Machine-learning estimates, not calculations

1. F-43m GaAs(111)B on a R-3m KPrTe$_2$(0001) substrate: estimated r2SCAN+rVV10 interface separation energy 0.55 J m⁻²
2. I4/m Zr$_5$Te$_4$(100) on a R-3m Bi$_3$Se$_4$(0001) substrate: estimated r2SCAN+rVV10 interface separation energy 0.92 J m⁻²
3. F-43m BN(110) on R-3 Ba2BiSbO6(11-20): estimated r2SCAN+rVV10 interface separation energy 1.6 J m⁻²
4. interface between CuPd(110) and TiAl-terminated Ti$_3$AlC(001) (antiperovskite type): estimated r2SCAN+rVV10 (remark: this method has passed no lab check, and failed one on pairs that react) work of interfacial separation per unit area 3.78 J m⁻²
5. Pnma Nb$_2$C(100) on an Immm Nb$_3$B$_4$(001) substrate: estimated r2SCAN+rVV10 interface separation energy 4.77 J m⁻²
6. Pnma MoGe$_2$(001) on an Im-3m Li(110) substrate: estimated r2SCAN+rVV10 interface separation energy 2.37 J m⁻²
7. Ti(0001) on CaMoO4(001) (scheelite structure): estimated r2SCAN+rVV10 (remark: this method failed a lab check: a work of adhesion's change between two substrates) work of interfacial separation per unit area 3.2 J m⁻²
8. R-3m PdCoO$_2$(0001) on a Cmc2$_1$ Ge$_2$ON$_2$(100) substrate: estimated r2SCAN+rVV10 (remark: this method failed a lab check: work of separation) interface separation energy 3.15 J m⁻²
9. Pbam Ti$_9$Se$_2$(100) on an Im-3m Mo(100) substrate: estimated r2SCAN+rVV10 interface separation energy 5.44 J m⁻²
10. interface between Be(0001) and Ti-terminated Ti$_2$SC(0001) (211 MAX type): estimated r2SCAN+rVV10 (remark: this method has passed no lab check, and failed one on pairs that react) work of interfacial separation per unit area 4.11 J m⁻²
11. interface between Al(111) and Mg-terminated MgB$_2$(0001) (aluminium diboride type): estimated r2SCAN+rVV10 (remark: this method has passed no lab check, and failed one on pairs that react) work of interfacial separation per unit area 1.83 J m⁻²
12. Fm-3m Co2FeAl(110) on P4/nmm PbBrF(001): estimated r2SCAN+rVV10 (remark: this method failed a lab check: work of separation) interface separation energy 0.71 J m⁻²
13. Im-3 IrAs$_3$(110) on a Fddd Sc$_2$Te$_3$(001) substrate: estimated r2SCAN+rVV10 interface separation energy 1.28 J m⁻²
14. F-43m CdTe(110) on a R-3m RbLaO$_2$(10-14) substrate: estimated r2SCAN+rVV10 interface separation energy 0.48 J m⁻²
15. Fm-3m CaS(100) on I-42d CuInS2(110): estimated r2SCAN+rVV10 interface separation energy 0.44 J m⁻²
16. Pm-3m FeRh(110) on a P4mm BaTiO$_3$(210) substrate: estimated r2SCAN+rVV10 (remark: this method failed a lab check: work of separation) interface separation energy 1.78 J m⁻²